These calculated values have been blurred a little, so none is exact.

The approximate HSE data give the association energy for neutral pair from neutral constituents (> 0 is attractive) for Al on Ga's site next to interstitial Li in β-Ga2O3 (C2/m) as about -0.65 eV.
The short answer is that the approximate HSE06 + SOC ΔEv (first layer relative to the second layer) for In0.6875Al0.3125As0.5625P0.4375/In0.625Al0.375As0.75P0.25 on InP(001) is -0.05 eV.
System: a Li interstitial paired with C substituting for Si in α-quartz silicon(IV) oxide (remark: C_Si–Li_i can rearrange into a lower defect); functional: approximate HSE; association energy for neutral pair from neutral constituents (> 0 is attractive): about 1.5 eV.
We report the approximate r²SCAN with HSE06 band edges n-type barrier height for the 3C-SiC(001)–MgAu interface (remark: this method failed its lab check) as 0.47 eV.
